Learned estimates of DFT results for materials that may not exist (not first-principles results)

MnIr<sub>3</sub>Al<sub>2</sub> (space group P-3m1, trigonal) by ML-r²SCAN -> bulk modulus 244 GPa